Estimated by a model fitted to DFT

Crystal & Theory & Remark & Work of separation W$_{sep}$ [J/m^2] \\
\hline
hexagonal LiPd (0001)/cubic RhSi (100) stack & ML-estimated r2SCAN+rVV10 & - & 2.76 \\
cubic NbN (100)/trigonal IrGe$_{4}$ (10$\bar{1}$0) stack & ML-estimated r2SCAN+rVV10 & - & 1.6 \\
Co (0001) on a Cu$_{2}$O (111) substrate & ML-estimated r2SCAN+rVV10 & this method failed a lab check: a work of adhesion's change between two substrates & 2.32 \\
Fd-3m CoCr2O4(110) on Pnma CaZrO3(001) & ML-estimated r2SCAN+rVV10 & - & 2.71 \\
cubic TiPtSn (110)/cubic ZrO$_{2}$ (110) stack & ML-estimated r2SCAN+rVV10 & - & 2.05 \\
cubic NiMnSb (110)/bcc Na (110) stack & ML-estimated r2SCAN+rVV10 & - & 1.22 \\
hexagonal Ti$_{2}$AlC (0001)/rhombohedral LaAlO$_{3}$ (0001) stack & ML-estimated r2SCAN+rVV10 & this method failed a lab check: work of separation & 1.96 \\
tetragonal Nb$_{21}$S$_{8}$ (100)/α-Ta (100) stack & ML-estimated r2SCAN+rVV10 & - & 4.39 \\
orthorhombic Nb$_{3}$B$_{4}$ (001)/rhombohedral Sb (01$\bar{1}$5) stack & ML-estimated r2SCAN+rVV10 & - & 2.71 \\
hexagonal Pd$_{2}$Si (10$\bar{1}$0)/cubic HfO$_{2}$ (111) stack & ML-estimated r2SCAN+rVV10 & this method failed a lab check: work of separation & 1.23 \\
B20 PdGa (111)/cubic Co$_{2}$MnSi (111) stack & ML-estimated r2SCAN+rVV10 & - & 4.2 \\
cubic Na$_{2}$Se (111)/tetragonal BiOI (001) stack & ML-estimated r2SCAN+rVV10 & - & 0.25 \\
Ag(001) on ScB2(10−11) (aluminium diboride structure) & ML-estimated r2SCAN+rVV10 & this method has passed no lab check, and failed one on pairs that react & 2.18 \\
rhombohedral NaYS$_{2}$ (10$\bar{1}$4)/cubic PbTiO$_{3}$ (100) stack & ML-estimated r2SCAN+rVV10 & - & 1.77 \\
body-centered tetragonal In (110)/cubic SrZrO$_{3}$ (110) stack & ML-estimated r2SCAN+rVV10 & this method failed a lab check: work of separation & 0.68 \\
cubic BaSnO$_{3}$ (100)/cubic Ag$_{3}$PO$_{4}$ (100) stack & ML-estimated r2SCAN+rVV10 & - & 1.71 \\
hexagonal Hf$_{5}$Ge$_{3}$ (10$\bar{1}$1)/rhombohedral SrZrN$_{2}$ (10$\bar{1}$4) stack & ML-estimated r2SCAN+rVV10 & this method failed a lab check: work of separation & 2.01 \\
Ag2BaSnSe4(001) (I222) on a Ba2ZnSb2(010) (Ibam) substrate & ML-estimated r2SCAN+rVV10 & - & 0.64 \\
hexagonal Zr$_{5}$Ge$_{3}$ (10$\bar{1}$0)/tetragonal Nb$_{5}$Se$_{4}$ (100) stack & ML-estimated r2SCAN+rVV10 & - & 1.6 \\
R32 Ni3Se2(10-11) on P63/mmc MnBi(10-10) & ML-estimated r2SCAN+rVV10 & - & 0.86 \\
Cmcm LaRh(010) on Cmcm YSi(010) & ML-estimated r2SCAN+rVV10 & - & 2.01 \\
K(110) on AlF3(01−12) (rhombohedral trifluoride structure) & ML-estimated r2SCAN+rVV10 & this method failed a lab check: a work of adhesion's change between two substrates & 0.6 \\
TiAl(101) on ZnTiO3(0001) (ilmenite structure) & ML-estimated r2SCAN+rVV10 & this method failed a lab check: a work of adhesion's change between two substrates & 1.76 \\
tetragonal PbTiO$_{3}$ (100)/orthorhombic PdF$_{4}$ (100) stack & ML-estimated r2SCAN+rVV10 & - & 1.55 \\
P6/mmm YGa2(0001) on P213 CoSi(111) & ML-estimated r2SCAN+rVV10 & - & 3.27 \\
orthorhombic ScGe$_{2}$ (021)/AlB2-type YSi$_{2}$ (10$\bar{1}$0) stack & ML-estimated r2SCAN+rVV10 & - & 1.9 \\
Fm-3m Ni(100) on Pm-3m NdZn(110) & ML-estimated r2SCAN+rVV10 & - & 3.42 \\
tetragonal CuGaSe$_{2}$ (101)/cubic SnF$_{3}$ (110) stack & ML-estimated r2SCAN+rVV10 & - & 0.5 \\
P63/mmc Zr(10-10) on Pnnm RuAs2(001) & ML-estimated r2SCAN+rVV10 & this method failed a lab check: work of separation & 4.26 \\
orthorhombic Pd$_{3}$S (110)/cubic LaSb (100) stack & ML-estimated r2SCAN+rVV10 & - & 2.09 \\
rock-salt PaAs (100)/cubic BaSnO$_{3}$ (100) stack & ML-estimated r2SCAN+rVV10 & this method failed a lab check: work of separation & 2.57 \\
In (101) on a N-terminated Ta$_{2}$N (11$\bar{2}$1) substrate & ML-estimated r2SCAN+rVV10 & this method has passed no lab check, and failed one on pairs that react & 1.14 \\